Ta-Fe-Pt compound TaFe4Pt (space group F-43m), (331)-oriented surface
functional: ML-r2SCAN
surface energy σ: 2.62 J/m2

AgTi3Se6 (space group P-31m), (10-11) surface
functional: ML-r2SCAN
surface energy σ: 0.31 J/m2

K3AuGa4 (space group Pmmn), (110) surface
functional: ML-r2SCAN
surface energy σ: 0.30 J/m2

Al35GaN36 (space group P3m1), (10-10) surface
functional: ML-r2SCAN
surface energy σ: 2.37 J/m2

Ta3NbC4 (space group P-6m2), (11-20) surface
functional: ML-r2SCAN
surface energy σ: 2.98 J/m2

CaGe3Ir2Au4 (space group I4/mmm), (105)-oriented surface
functional: ML-r2SCAN
surface energy σ: 0.92 J/m2

manganese iron silicide (MnFeSi5) (space group Cmcm), (001)-oriented surface
functional: ML-r2SCAN+D4
surface energy σ: 1.92 J/m2

Cs3TeSe (space group P-6), (12-30) surface
functional: ML-r2SCAN+rVV10
surface energy σ: 0.27 J/m2